Surrogate-model predictions

Compound & Symmetry & System & Theory & Result \\
\hline
rutile tin dioxide & - & chromium–iron complex (Cr_{i}–Fe_{Sn}) & estimated HSE06 hybrid DFT & association energy ((Fe_{Sn}–Cr_{i})^{••} formed from Fe_{Sn}^{×} + Cr_{i}^{••}, positive means attraction) 0.65 eV \\
gallium nitride & - & sodium–niobium complex (Na_{i}–Nb_{Ga}) & estimated HSE06 hybrid DFT & association energy (Fermi energy at the valence band edge, positive means attraction) -0.79 eV \\
baddeleyite (zirconia) & - & cobalt–barium complex (Co_{i}–Ba_{Zr}) & ML-estimated HSE06 hybrid DFT & association energy ((Ba_{Zr}–Co_{i})′′ formed from Ba_{Zr}′′ + Co_{i}^{×}, positive means attraction) 0.39 eV \\
zirconium silicate & I41/amd & copper–bromine complex (Cu_{Si}–Br_{O}) & ML-HSE06 hybrid DFT & association energy (neutral pair from neutral constituents, positive means attraction) 6.15 eV \\
wurtzite AlN & P63mc & Re on Al's site next to a vacancy of N & estimated HSE06 hybrid DFT & association energy ((Re_{Al}–V_{N})′ formed from Re_{Al}′ + V_{N}^{×}, positive means attraction) 2.77 eV \\
gallium arsenide & - & tantalum–scandium complex (Ta_{Ga}–Sc_{Ga}) & ML-estimated HSE06 hybrid DFT & association energy ((Sc_{Ga}–Ta_{Ga})^{×} formed from Sc_{Ga}^{×} + Ta_{Ga}^{×}, positive means attraction) 0.1 eV \\
wurtzite ZnO & P63mc & Cl on O's site next to interstitial Li & estimated HSE06 hybrid DFT & association energy ((Cl_{O}–Li_{i})^{••} formed from Cl_{O}^{•} + Li_{i}^{•}, positive means attraction) -0.43 eV \\
monoclinic hafnium oxide & P21/c & titanium–arsenic complex (Ti_{Hf}–As_{Hf}) & ML-HSE06 hybrid DFT & association energy ((As_{Hf}–Ti_{Hf})′′ formed from As_{Hf}′ + Ti_{Hf}′, positive means attraction) 0.01 eV \\
hexagonal La2O3 & P-3m1 & Si on La's site next to interstitial Cu & ML-HSE06 hybrid DFT & association energy ((Si_{La}–Cu_{i})^{••} formed from Si_{La}^{•} + Cu_{i}^{•}, positive means attraction) 0.66 eV \\
silicon & - & defect pair of the vanadium interstitial and a substitutional silver dopant & surrogate HSE06 hybrid DFT & association energy ((Ag_{Si}–vanadium_{i})′ formed from Ag_{Si}′ + vanadium_{i}^{×}, positive means attraction) 1.91 eV \\
diamond (carbon) & - & nitrogen–beryllium complex (N_{i}–Be_{C}) & ML-HSE06 hybrid DFT & association energy ((Be_{C}–N_{i})^{×} formed from Be_{C}′ + N_{i}^{•}, positive means attraction) 4.56 eV \\
alpha-alumina & R-3c & oxygen–sulfur complex (O_{i}–S_{O}) & estimated HSE06 hybrid DFT & association energy (Fermi energy at the conduction band edge, positive means attraction) 0.48 eV \\
alpha-quartz SiO2 & P3221 & Ga on Si's site next to interstitial Fe & ML-estimated HSE06 hybrid DFT & association energy ((Ga_{Si}–Fe_{i})^{•} formed from Ga_{Si}′ + Fe_{i}^{••}, positive means attraction) 3.07 eV \\
cubic indium oxide & - & iodine–arsenic complex (I_{O}–As_{In}) & estimated HSE06 hybrid DFT & association energy (neutral pair from neutral constituents, positive means attraction) 0.79 eV \\
Cu2O & Pn-3m & B on Cu's site next to Br on O's site & ML-HSE06 hybrid DFT & association energy (neutral pair from neutral constituents, positive means attraction) 1.52 eV \\
IGZO & P2/m & zinc–arsenic complex (Zn_{Ga}–As_{Ga}), ordered alloy & surrogate HSE06 hybrid DFT & association energy (Fermi energy at mid-gap, positive means attraction) 0.88 eV \\
sinoite (disilicon dinitride oxide) & - & vacancy–copper complex (V_{Si}–Cu_{Si}) & estimated HSE06 hybrid DFT & association energy ((Cu_{Si}–V_{Si})^{•} formed from Cu_{Si}^{×} + V_{Si}^{•}, positive means attraction) 1.82 eV \\
germanium & - & chlorine–titanium complex (Cl_{i}–Ti_{Ge}) & ML-HSE06 hybrid DFT & association energy (neutral pair from neutral constituents, positive means attraction) 0.53 eV \\
β-silicon nitride & - & carbon–carbon complex (C_{i}–C_{N}) & ML-estimated HSE06 hybrid DFT & association energy (neutral pair from neutral constituents, positive means attraction) 2.74 eV \\
3C-silicon carbide & F-43m & vacancy–phosphorus complex (V_{Si}–P_{Si}) & ML-estimated HSE06 hybrid DFT & association energy (Fermi energy at the valence band edge, positive means attraction) -0.03 eV \\
HfZrO4 & Pc & Be on Zr's site next to La on Zr's site, an ordered alloy & ML-predicted HSE06 hybrid DFT & association energy (Fermi energy at mid-gap, positive means attraction) 0.22 eV \\
2H-tungsten diselenide & - & chlorine–beryllium complex (Cl_{Se}–Be_{W}) & estimated HSE06 hybrid DFT & association energy ((Be_{W}–Cl_{Se})′′′ formed from Be_{W}′′′ + Cl_{Se}^{×}, positive means attraction) 1.95 eV \\
rutile TiO2 & P42/mnm & Sc on Ti's site next to interstitial Li & ML-HSE06 hybrid DFT & association energy ((Sc_{Ti}–Li_{i})^{×} formed from Sc_{Ti}′ + Li_{i}^{•}, positive means attraction) 0.01 eV \\
2H-MoS2 & P63/mmc & F on S's site next to Na on Mo's site & ML-HSE06 hybrid DFT & association energy ((F_{S}–Na_{Mo})^{×} formed from F_{S}^{•} + Na_{Mo}′, positive means attraction) 2.15 eV \\
zinc-blende SiGe & F-43m & N on Si's site next to Sn on Ge's site, an ordered alloy & estimated HSE06 hybrid DFT & association energy (Fermi energy at the valence band edge, positive means attraction) 0.47 eV \\
beta-gallium oxide & - & hydrogen–chromium complex (H_{i}–Cr_{i}) & surrogate HSE06 hybrid DFT & association energy ((Cr_{i}–H_{i})^{••••} formed from Cr_{i}^{•••} + H_{i}^{•}, positive means attraction) -0.9 eV \\